These calculated values have been blurred a little, so none is exact

{"compound": "α-quartz SiO2", "space_group": "P3221", "system": "Mg on Si's site next to interstitial H", "method": "approximate hybrid DFT (HSE06)", "binding energy for Mg_Si[-1] + H_i[+1] ⇌ (Mg_Si-H_i)[0] (energy cost of separating the pair) [eV]": 2.41}
{"compound": "m-hafnium dioxide", "system": "N_O-C_O associate", "method": "approximate hybrid DFT (HSE06)", "remark": "a level of C_O–N_O may be missing", "binding energy for C_O[-2] + N_O[-1] ⇌ (C_O-N_O)[-3] (energy cost of separating the pair) [eV]": -0.83}